Output of a DFT surrogate for possibly hypothetical materials.

Q: What does ML-DFT (r2SCAN) give for a Sr<sub>3</sub>Ru/a-Al<sub>2</sub>O<sub>3</sub> gate stack (remark: a learned potential made the glass)?
A: The unrelaxed work of separation is 2.28 J/m².

Q: What does ML-DFT (r2SCAN) give for a largely disordered HfPb/a-HfO<sub>2</sub> gate stack (remark: a learned potential made the glass)?
A: The unrelaxed work of separation is 2.13 J/m².

Task: estimate the ML-DFT (r2SCAN) result for an Os<sub>3</sub>Sr/a-ZrO<sub>2</sub> gate stack, interfacial oxygen 4.5 nm⁻² (remark: a learned potential made the glass).
Answer: unrelaxed work of separation 2.64 J/m²

Q: What does ML-DFT (r2SCAN) give for an AuTc/a-HfO<sub>2</sub> gate stack (remark: a learned potential made the glass)?
A: The unrelaxed work of separation is 0.78 J/m².

Q: What does ML-DFT (r2SCAN) give for a GaNb/a-ZrO<sub>2</sub> gate stack (remark: a learned potential made the glass)?
A: The unrelaxed work of separation is 1.29 J/m².

Task: estimate the ML-DFT (r2SCAN) result for a largely disordered MoSr/a-SiO<sub>2</sub> gate stack (remark: a learned potential made the glass).
Answer: unrelaxed work of separation 3.07 J/m²

Q: What does ML-DFT (r2SCAN) give for crystalline Zr3Mg on amorphous Al2O3 with 2 O/nm² between them (remark: a learned potential made the glass)?
A: The unrelaxed work of separation is 3.16 J/m².

Task: estimate the ML-DFT (r2SCAN) result for a crystalline AlAg/a-HfO<sub>2</sub> gate stack (remark: a learned potential made the glass).
Answer: unrelaxed work of separation 1.81 J/m²

Task: estimate the ML-DFT (r2SCAN) result for a Bi<sub>3</sub>Pb/a-HfO<sub>2</sub> gate stack (remark: a learned potential made the glass).
Answer: unrelaxed work of separation 0.25 J/m²

Task: estimate the ML-DFT (r2SCAN) result for an AuNi/a-ZrO<sub>2</sub> gate stack (remark: a learned potential made the glass).
Answer: unrelaxed work of separation 1.06 J/m²

Task: estimate the ML-DFT (r2SCAN) result for BaN on amorphous HfSiO4 (remark: a learned potential made the glass).
Answer: unrelaxed work of separation 1.97 J/m²

Task: estimate the ML-DFT (r2SCAN) result for a VTa/a-Al<sub>2</sub>O<sub>3</sub> gate stack (remark: a learned potential made the glass).
Answer: unrelaxed work of separation 3.18 J/m²

Task: estimate the ML-DFT (r2SCAN) result for a GaMo/a-Al<sub>2</sub>O<sub>3</sub> gate stack (remark: a learned potential made the glass).
Answer: unrelaxed work of separation 0.71 J/m²

Task: estimate the ML-DFT (r2SCAN) result for a LuGe<sub>3</sub>/a-Al<sub>2</sub>O<sub>3</sub> gate stack (remark: a learned potential made the glass).
Answer: unrelaxed work of separation 1.34 J/m²

Task: estimate the ML-DFT (r2SCAN) result for a crystalline Nb<sub>3</sub>VN<sub>4</sub>/a-ZrO<sub>2</sub> gate stack, interfacial oxygen 4.5 nm⁻² (remark: a learned potential made the glass).
Answer: unrelaxed work of separation 4.21 J/m²

Q: What does ML-DFT (r2SCAN) give for a NiPd/a-SiO<sub>2</sub> gate stack (remark: a learned potential made the glass)?
A: The unrelaxed work of separation is 0.53 J/m².

Q: What does ML-DFT (r2SCAN) give for a W<sub>3</sub>Ni/a-Al<sub>2</sub>O<sub>3</sub> gate stack (remark: a learned potential made the glass)?
A: The unrelaxed work of separation is 2.23 J/m².

Q: What does ML-DFT (r2SCAN) give for a largely disordered HfAg/a-HfO<sub>2</sub> gate stack, interfacial oxygen 2 nm⁻² (remark: a learned potential made the glass)?
A: The unrelaxed work of separation is 3.64 J/m².

Q: What does ML-DFT (r2SCAN) give for an Au<sub>3</sub>Hf/a-HfO<sub>2</sub> gate stack, interfacial oxygen 7 nm⁻² (remark: a learned potential made the glass)?
A: The unrelaxed work of separation is 4.40 J/m².

Q: What does ML-DFT (r2SCAN) give for a Pt<sub>3</sub>Sr/a-HfSiO<sub>4</sub> gate stack (remark: a learned potential made the glass)?
A: The unrelaxed work of separation is 1.42 J/m².

Task: estimate the ML-DFT (r2SCAN) result for an IrHf/a-HfSiO<sub>4</sub> gate stack (remark: a learned potential made the glass).
Answer: unrelaxed work of separation 2.50 J/m²

Task: estimate the ML-DFT (r2SCAN) result for a crystalline Tc<sub>3</sub>Pt/a-HfO<sub>2</sub> gate stack (remark: a learned potential made the glass).
Answer: unrelaxed work of separation 2.17 J/m²

Task: estimate the ML-DFT (r2SCAN) result for a crystalline Ta<sub>3</sub>WC<sub>4</sub>/a-ZrO<sub>2</sub> gate stack, interfacial oxygen 7 nm⁻² (remark: a learned potential made the glass).
Answer: unrelaxed work of separation 2.80 J/m²

Q: What does ML-DFT (r2SCAN) give for a crystalline ReZr/a-HfO<sub>2</sub> gate stack (remark: a learned potential made the glass)?
A: The unrelaxed work of separation is 3.96 J/m².